Predictions of a model fitted to DFT for known or invented materials (not first-principles results)

With ML-r²SCAN, we obtain for CoPdTe₆ (R3̄) a largest gap in the vibrational density of states (VDOS) of 11 cm-1.
With ML-r²SCAN, we obtain for Co₁₂Pt₆In (Im3̄) a P(E_F) of -58 %.
With ML-r²SCAN, we obtain for NaSr2IrO6 (Cmc21) a net magnetization of 0.00 μ_B/atom.
With ML-r²SCAN, we obtain for YPtRh (Pnma) an imaginary part of the dielectric constant due to interband transitions at 3 eV of 15.
Calculations on Na4SiO4 (Pccn) with ML-r²SCAN yield a cohesive energy E_c of 4.5 eV atom⁻¹.
With ML-r2SCAN+rVV10 shifted to the HSE06 gap, we obtain for B4H4CdN4O6 (P21/c) an α_direct at λ = 589 nm of 0 per μm.
With ML-r²SCAN, we obtain for SrCuAlSi₂ (I4̄m2) a real part of the dielectric function at 633 nm of 12.
With ML-r²SCAN, we obtain for Y₂IrSn (Cmcm) a N(E_F) with SOC of 0.53 per eV per atom.